MgO2H2 (0001)/indium antimonide (110) interface
functional: ML-r²SCAN+rVV10 with HSE06 band edges
valence band discontinuity ΔE_v (positive if higher in the film): -1.16 eV

NbVTi2S8 (space group Pmm2)
functional: ML-hybrid DFT (HSE06)
estimated electronic band gap: 0.05 eV

Hf3Ta6Ga2B10 (space group #14)
functional: ML-PBEsol with spin–orbit coupling
intrinsic resistivity at 300 K: 20.0 micro-ohm cm

Ba6SrZr(BO3)6 (space group R-3), Nb on Zr's site
functional: ML-hybrid DFT (HSE06)
remark: further charges may be stable
(0/-1) level relative to the valence band maximum: 4.07 eV

Ga2Sn2O7(11-2) (space group #15)
functional: ML-DFT (r2SCAN)
ionization potential (IP): 7.50 eV

MgSbO2Cl(010) (space group #11)
functional: ML-r²SCAN+rVV10
surface energy: 0.50 J/m2

Nd2O2(MoO3) (space group #14)
functional: ML-r²SCAN+U and HSE06
electronic contribution to the dielectric constant: 5.03

CaMg2Ga2 (space group #12)
functional: ML-DFT (r2SCAN)
G-modulus: 26.4 GPa